Surrogate-model predictions

{"compound": "Ta4N5(100) on PdSi(101)", "method": "estimated r2SCAN+rVV10", "work of separation [J/m²]": 2.19}